{"compound": "C₁₁H₁₃N₅Te₆", "space_group": "P1̄, no. 2", "method": "ML-DFT (r2SCAN)", "electronic band gap at the r2SCAN level without SOC [eV]": 1.0}
{"compound": "Rb₂YBiS₄", "space_group": "P2/m, no. 10", "method": "ML-r2SCAN shifted to the HSE06 gap + SOC", "direct contribution to the absorption coefficient at 589 nm [per μm]": 0}
{"compound": "Ba₅TeS₄", "space_group": "Immm, no. 71", "method": "ML-r2SCAN+rVV10", "elastic constant C33 [GPa]": 75}
{"compound": "LuSc₂", "space_group": "Imma, no. 74", "method": "ML-DFT (r2SCAN)", "450 nm reflectance [%]": 54}
{"compound": "SrPt₃Sn₃", "space_group": "Pmmn, no. 59", "method": "ML-DFT (r2SCAN)", "absorptive part of the interband relative permittivity at 5 eV": 7.1}
{"compound": "Fd-3m LaNi2(110) on Pmmm KAuO2(010)", "method": "ML-r2SCAN+rVV10 with HSE06 band edges", "remark": "this method failed a lab check", "ΦBp [eV]": 2.3}
{"compound": "Ba2Cu6GeB", "space_group": "R-3m", "method": "ML-DFT (r2SCAN)", "g(EF) [per eV per atom]": 0.42}
{"compound": "orthorhombic Ti₆Ge₅(010)/cubic Cs₂SnCl₆(111)", "method": "ML-r2SCAN+rVV10", "minimum interfacial distance [angstrom]": 2.4}
{"compound": "CaMnCoGe₂", "space_group": "I4̄m2, no. 119", "method": "ML-DFT (r2SCAN)", "remark": "probably metallic, and in good metals electrons carry most of the heat", "minimum lattice thermal conductivity [W/m·K]": 0.9}
{"compound": "C₁₀H₆BrN₃O", "space_group": "P1̄, no. 2", "method": "ML-r2SCAN + SOC", "conduction-band spin-splitting coefficient α [eV Å]": 0.000}
{"compound": "lithium orthoantimonate", "space_group": "P2/c, no. 13", "system": "substitutional Mg on the Li site (Mg_Li)", "method": "ML-hybrid DFT (HSE06)", "remark": "further charges may be stable", "donor ionization energy (+/0) [eV]": 0.5}
{"compound": "FrK2TaTe4", "space_group": "I-42m", "system": "at 300 K", "method": "ML-r2SCAN+rVV10", "percent of heat-carrying phonon scattering due to four-phonon processes": 23}